* DySiO (R-3m): ML-r2SCAN electron band mass 0.64 m_0
* AcCe2Rb3Se6 (P-1): ML-r2SCAN+rVV10 electron band mass 27.5 m_0
* C14H4N4F6 (P-1): ML-r2SCAN+rVV10 electron band mass 4.2 m_0
* Ag4As2O5 (Pnna): ML-r2SCAN electron band mass 1.14 m_0
* Pd2Te4O11 (P-1): ML-HSE06 with spin-orbit coupling where it matters electron band mass 2.01 m_0
* RbInGa2F8 (Pmmn): ML-r2SCAN+rVV10 electron band mass 0.86 m_0
* InMgKS3 (Cmcm): ML-r2SCAN electron band mass 0.32 m_0
* UICl3 (C2/m): ML-r2SCAN+rVV10 electron band mass 7.6 m_0
* Mg2Sr(PO4)2 (R-3m): ML-r2SCAN electron band mass 0.47 m_0
* Sr3Al2P4 (C2/c): ML-r2SCAN electron band mass 0.74 m_0
* Mg3Eu2Br10 (C2/m): ML-r2SCAN electron band mass 0.42 m_0
* C12H10O4 (P-1): ML-r2SCAN+rVV10 electron band mass 4.2 m_0
* K2TiBr4H2 (C2/m): ML-r2SCAN+rVV10 electron band mass 4.2 m_0
* AlSr3P3 (Pnma): ML-r2SCAN+rVV10 electron band mass 0.42 m_0
* ZrGaSbO6 (P42nm): ML-r2SCAN electron band mass 0.52 m_0
* K2Be3Ge2F12 (P213): ML-r2SCAN+U electron band mass 4.1 m_0